Estimates for ideal, clean interfaces

Within ML-r2SCAN+rVV10, orthorhombic Ag₅SbS₄ (010)/rhombohedral RbYS₂ (10-14) is found to have a work of interfacial separation of 0.64 J/m^2.
cubic Ta₃Al₂C (100)/W (100) [Pm-3n] was studied in ML-r2SCAN+rVV10, where its work of interfacial separation equals 5.61 J/m^2.
trigonal PtS₂ (0001)/rhombohedral NaScO₂ (10-14) was studied in ML-r2SCAN+rVV10, where its work of interfacial separation equals 0.44 J/m^2.
Cmcm DyCl3(010) on I4/mcm KN3(112) was studied in ML-r2SCAN+rVV10, where its work of interfacial separation equals 0.29 J/m^2.
P63/mmc Ti(0001) on Fm-3m Rh2P(110) was studied in ML-r2SCAN+rVV10, where its work of interfacial separation equals 4.71 J/m^2.
Within ML-r2SCAN+rVV10, cubic Na (110)/tetragonal TaO₂ (100) is found to have a work of interfacial separation of 0.96 J/m^2.
I4/mcm Ta2B(001) on C2/m Sr2Ru3O10(10-1) was studied in ML-r2SCAN+rVV10, where its work of interfacial separation equals 5.97 J/m^2.
I4/mmm Ba3In2O6(001) on P4/nmm BiOF(001) was studied in ML-r2SCAN+rVV10, where its work of interfacial separation equals 0.55 J/m^2.
cubic NdB₆ (111)/hexagonal Ta₅N₆ (0001) was studied in ML-r2SCAN+rVV10, where its work of interfacial separation equals 2.16 J/m^2.
P4bm Ba2TiSi2O8(110) on Pmc21 AlInN2(100) [wurtzite (11-20)] was studied in ML-r2SCAN+rVV10, where its work of interfacial separation equals 1.74 J/m^2.
Within ML-r2SCAN+rVV10, P42/mnm MgF2(100) on P4/nmm CaHI(001) is found to have a work of interfacial separation of 0.17 J/m^2.
Within ML-r2SCAN+rVV10, tetragonal Nb₅Si₃ (110)/cubic VH₂ (111) is found to have a work of interfacial separation of 3.34 J/m^2.
Within ML-r2SCAN+rVV10, hexagonal YGa₂ (10-11)/hexagonal Ti₃AlC₂ (0001) is found to have a work of interfacial separation of 3.27 J/m^2.
P63/mmc K3P(10-10) on P63/mmc BaNiO3(10-10) was studied in ML-r2SCAN+rVV10, where its work of interfacial separation equals 1.03 J/m^2.
Within ML-r2SCAN+rVV10, Pb (001) deposited on Li₃PO₄ (010) (remark: this method failed a lab check: a work of adhesion's change between two substrates) is found to have a work of separation (WoS) of 0.32 J/m^2.
orthorhombic Fe₃Al₂Si₄ (010)/rhombohedral Ga₂O₃ (01-12) was studied in ML-r2SCAN+rVV10 (remark: this method failed a lab check: work of separation), where its work of interfacial separation equals 1.91 J/m^2.
Pnma PdSi(101) on P3121 AlPO4(0001) was studied in ML-r2SCAN+rVV10 (remark: this method failed a lab check: work of separation), where its work of interfacial separation equals 1.14 J/m^2.
Within ML-r2SCAN+rVV10, cubic HfN (100)/monoclinic Sc₂Si₂O₇ (110) (remark: this method failed a lab check: work of separation) is found to have a work of interfacial separation of 1.86 J/m^2.
hexagonal Ti₂AlC (0001)/orthorhombic TaNi₃ (100) was studied in ML-r2SCAN+rVV10, where its work of interfacial separation equals 4.99 J/m^2.
Within ML-r2SCAN+rVV10, hexagonal Lu (0001)/cubic SrHg (100) is found to have a work of interfacial separation of 2.16 J/m^2.
Within ML-r2SCAN+rVV10, orthorhombic MoP₂ (111)/tetragonal TiAl (110) is found to have a work of interfacial separation of 3.21 J/m^2.
Within ML-r2SCAN+rVV10, hexagonal Tl (0001)/rhombohedral Ca₂Pt₃O₈ (0001) (remark: this method failed a lab check: work of separation) is found to have a work of interfacial separation of 1.08 J/m^2.
P6/mmm MgB2(10-10) on Fm-3m Mg2Ge(110) was studied in ML-r2SCAN+rVV10 (remark: this method failed a lab check: work of separation), where its work of interfacial separation equals 2.5 J/m^2.
cubic Ni (111)/cubic RbH (100) was studied in ML-r2SCAN+rVV10 (remark: this method failed a lab check: work of separation), where its work of interfacial separation equals 1.27 J/m^2.
tetragonal CdZnTe₂ (112) [zincblende (110)]/tetragonal AgGaTe₂ (110) was studied in ML-r2SCAN+rVV10, where its work of interfacial separation equals 0.82 J/m^2.
cubic KF (100)/monoclinic Al₂O₃ (100) was studied in ML-r2SCAN+rVV10, where its work of interfacial separation equals 0.61 J/m^2.
Within ML-r2SCAN+rVV10, cubic TbZn (100)/tetragonal Ta₂B (001) is found to have a work of interfacial separation of 3.71 J/m^2.
Within ML-r2SCAN+rVV10, cubic LuS (100)/tetragonal LaOBr (001) (remark: this method failed a lab check: work of separation) is found to have a work of interfacial separation of 0.45 J/m^2.
Within ML-r2SCAN+rVV10, tetragonal AlGaAs₂ (100) [zincblende (110)]/tetragonal AgInS₂ (110) is found to have a work of interfacial separation of 1.63 J/m^2.
Ru (0001) deposited on Ti-terminated Ti₂GaC (0001) was studied in ML-r2SCAN+rVV10 (remark: this method has passed no lab check, and failed one on pairs that react), where its work of separation (WoS) equals 5.63 J/m^2.
tetragonal TaTe₄ (100)/trigonal La₂O₃ (0001) was studied in ML-r2SCAN+rVV10 (remark: this method failed a lab check: work of separation), where its work of interfacial separation equals 0.46 J/m^2.
Within ML-r2SCAN+rVV10, orthorhombic BiInO₃ (010)/tetragonal InGaAs₂ (112) [zincblende (110)] is found to have a work of interfacial separation of 1.34 J/m^2.